Machine-learning estimates for materials that may not exist:

Rb8Li4YBi3F24 (space group P21/m) | ML-r2SCAN shifted to the HSE06 gap | n(0): 1.544
CaCd3S4 (space group P-43m, cubic) | ML-r2SCAN+rVV10 shifted to the HSE06 gap | n(0): 2.17
Sn13H13NO2S (space group P21, monoclinic) | ML-r2SCAN+rVV10 shifted to the HSE06 gap | n(0): 2.76
C2H14Br2CuN10O14 (space group P-1, triclinic) | ML-r2SCAN+rVV10 shifted to the HSE06 gap | n(0): 1.68
InLuLiS3 (space group Cmcm, orthorhombic) | ML-r2SCAN shifted to the HSE06 gap | n(0): 2.48
Bi3YS6 (space group R-3) | ML-r2SCAN+rVV10 shifted to the HSE06 gap | n(0): 2.95
BaGdAgS3 (space group Cmcm, orthorhombic) | ML-r2SCAN+rVV10 shifted to the HSE06 gap | n(0): 2.43
CsBaReSF9 (space group P-1, triclinic) | ML-r2SCAN shifted to the HSE06 gap | n(0): 1.570